Rough figures, taken from calculations and perturbed at random

B substituting for C in the first coordination shell of one Sc atom in place of a host Si atom in 4H-SiC was studied in approximate HSE06 (remark: B_C–Sc_Si can rearrange into a lower defect), where its 0/-1 level relative to the VBM equals 1.72 eV.
Within approximate HSE06, O on N's site next to Zr on Al's site in wurtzite AlN is found to have a ε(-1/-2) − E_V of 5 eV.